ML estimates for real and hypothetical materials (not simulated directly).

We ran ML-HSE06 on Ba1 C1 F2 O3 Sr1 (P63/m) and found that its electronic dielectric constant is 2.55.
We ran ML-r²SCAN on α-Ga2O3 (0001) with a Tl overlayer and found that its interface energy per unit area is 1.11 J m-2.
When CeMnB4 (Pbam) is calculated with ML-r²SCAN, the ωp is 1.76 eV.
We ran ML-r2SCAN+U on Ge1 O4 Sc2 (Fd-3m) and found that its shear modulus is 38.6 GPa.
When Ga3 La2 Li2 Na1 S15 Sc4 (Cmc21) is calculated with ML-HSE06, the estimated band gap is 2.55 eV.
When amorphous tungsten zirconium barium oxide (W0.59Zr0.28Ba0.13O2.46) is calculated with ML-r2SCAN+rVV10 (remark: a learned potential made the glass), the formation energy per atom is -2.73 eV atom⁻¹.
We ran ML-r²SCAN on amorphous tantalum zirconium silicon oxide (Ta0.51Zr0.45Si0.04O2.255) (remark: a learned potential made the glass) and found that its dielectric constant κ (static) is 19.8.
We ran ML-r²SCAN on amorphous As71Ti22Y7 oxynitride with 26% N (remark: a learned potential made the glass) and found that its formation energy per atom is -1.78 eV atom⁻¹.
When sodium vanadium chloride (Na2VCl4) (I4/mmm) is calculated with ML-r2SCAN+U+rVV10, the hole mass is 10.6 m0.
When interstitial Be in BeO6 (P1) is calculated with ML-r2SCAN with HSE06 band edges (remark: further charges may be stable), the (+/0) CTL above the VBM is 1.62 eV.
We ran ML-r2SCAN+rVV10 with HSE06 band edges on F_S in hafnium sulfide (HfS3) (Cmcm) (in the growth limit that most favours this defect) (remark: further charges may be stable) and found that its formation energy for EF in the middle of the band gap is 1.36 eV.
When Si3Ge (210) (P-4m2) [diamond structure (310)] covered by NbGa3 (112) (I4/mmm), coincidence cell 4 is calculated with ML-r2SCAN+rVV10 with HSE06 band edges (remark: this method failed a lab check), the n-type Schottky barrier is 0.45 eV.
We ran ML-r²SCAN on gallium germanide (Ga7Ge2) (I4/mmm) and found that its bulk resistivity at room temperature is 13.5 micro-ohm cm.
When F1 Ga1 Ge2 O3 (R-3c) is calculated with ML-r²SCAN, the static dielectric constant is 9.2.
When CdPb/amorphous ZrO2 is calculated with ML-r²SCAN (remark: a learned potential made the glass), the unrelaxed interfacial separation energy per unit area is 0.32 J m-2.
When the (20-1) surface plane of lanthanum sulfide (La5S7) (C2/m) is calculated with ML-r2SCAN+rVV10, the surface energy per unit area is 0.75 J m-2.